However they are worded, all statements below give machine-learned estimates of the named method's results, not calculations or measurements. Some random noise has been added.

The minimum segregation energy (interface minus semiconductor interior, at the most favourable site) for an interstitial Li atom at the Ge(001) face beneath a layer of Pt2Ge (remark: an idealized interface), according to ML-r2SCAN meta-GGA, is about -1.0 eV.
For a system consisting of interstitial Ta located at the SiGe(110)/Pt2Si boundary (remark: an idealized interface), the ML-r2SCAN meta-GGA interfacial segregation energy (energy at the preferred interface site, taking the semiconductor interior as zero) is about -2.0 eV.
In ML-r2SCAN meta-GGA, the segregation energy (final minus initial energy as the dopant leaves the semiconductor interior for the best interface site) associated with the Ta_i defect placed at the VGe2 (CrSi2 type)-on-Ge(110) interface (remark: an idealized interface) is about -3.1 eV.
System: B occupying one Si site sitting between the Ti3Rh5 (relaxed from COD 1523696) film and the Si(110) surface (remark: an idealized interface); functional: ML-r2SCAN meta-GGA; interface segregation energy (referenced to the dopant inside the semiconductor, negative if the best interface site attracts it): -0.4 eV.
Here the bulk-to-interface segregation energy for one Li atom in an interstitial position at the boundary between Ge(111) and a film of MoAl5 (relaxed from COD 1522874) (remark: an idealized interface) is given by ML-r2SCAN meta-GGA as about -0.8 eV.
With exchange and correlation described by ML-r2SCAN meta-GGA, the segregation energy (energy change on moving the dopant from inside the semiconductor to its most stable interface site) for a single H interstitial at the buried interface of Nb3In-covered Si(111) (remark: an idealized interface) is -1.4 eV.
The ML-r2SCAN meta-GGA prediction for the interfacial segregation energy of the Sb-on-Si substitution at the interface of Si(001) with an overlayer of GdSi2 (remark: an idealized interface) is about -1.5 eV.
For Ga at a site normally held by Si where Sc0.9Al0.1O1.5 meets Si(001) (remark: an idealized interface; a learned potential made the glass), the interface segregation energy at the ML-r2SCAN meta-GGA level of theory is 0.31 eV.
The entry for an interstitial Cr atom located at the Si(111)/Hf5Si3 (Mn5Si3 type) boundary (remark: an idealized interface) records the ML-r2SCAN meta-GGA minimum segregation energy (interface minus semiconductor interior, at the most favourable site) as -3.2 eV.
The ML-r2SCAN meta-GGA functional places the segregation energy per atom (most stable interface position minus a position inside the semiconductor) for a substitutional Sb atom at the buried interface of LaSi-covered Ge(001) (remark: an idealized interface) at -2.1 eV.
The ML-r2SCAN meta-GGA prediction for the segregation energy per dopant atom of Fe at an interstitial site at the interface between Na and Si(110) (remark: an idealized interface) is -1.78 eV.
The predicted minimum segregation energy (interface minus semiconductor interior, at the most favourable site) for an extra F atom between lattice sites at the Ge(111) face beneath a layer of Nb3Ge (remark: an idealized interface), using ML-r2SCAN meta-GGA, is -0.9 eV.
